Predictions of a model fitted to DFT for real and hypothetical materials.

With an ML model of the study of a defect (r2SCAN+rVV10, against HSE06's band edges), we obtain for interstitial Mg in Ag2CdSnSe2S2 in C2 (remark: further charges may be stable) an energy of formation of the defect with the Fermi energy at the gap centre, in the growth limit that favours it of 1.9 eV.

With an ML model of the study of a defect (r2SCAN+rVV10, against HSE06's band edges, with one trapped carrier's self-interaction removed), we obtain for Nd on Cd's site in CdInPSe in R3m (remark: further charges may be stable) an energy of formation of the defect with the Fermi energy at the gap centre, in the growth limit that favours it of 1.2 eV.

With ML-r2SCAN with HSE06 band edges, we obtain for scandium-site tin in copper scandium oxide in P63/mmc (under the most favorable growth conditions for the defect) (remark: further charges may be stable) a defect formation energy with E_F halfway between the VBM and CBM of 1.3 eV.

With ML-r2SCAN with HSE06 band edges, we obtain for silver-site cadmium in Ag1 Na1 Rb1 Sb1 in P21/m (under the most favorable growth conditions for the defect) (remark: further charges may be stable) a defect formation energy with E_F halfway between the VBM and CBM of 0.6 eV.

With ML-r2SCAN with HSE06 band edges, we obtain for a sulfur-site vacancy in Ag2 S3 Si1 in Cc (under the most favorable growth conditions for the defect) (remark: further charges may be stable) a defect formation energy with E_F halfway between the VBM and CBM of 1.2 eV.

Calculations on an oxygen-site vacancy in C1 N2 O2 Tm2 in P-3m1 (under the most favorable growth conditions for the defect) with ML-r2SCAN with HSE06 band edges (remark: further charges may be stable) yield a defect formation energy with E_F halfway between the VBM and CBM of 1.2 eV.

With an ML model of the study of a defect (r2SCAN, against HSE06's band edges, with one trapped carrier's self-interaction removed), we obtain for silicon-site iron in disilicon dinitride oxide in Cmc21 (remark: further charges may be stable) an energy of formation of the defect with the Fermi energy at the gap centre, in the growth limit that favours it of 2.3 eV.

Calculations on a tin-on-copper antisite in Cu1 La1 Se3 Sn1 in Cmcm (under the most favorable growth conditions for the defect) with ML-r2SCAN+rVV10 with HSE06 band edges (remark: further charges may be stable) yield a defect formation energy with E_F halfway between the VBM and CBM of 1.3 eV.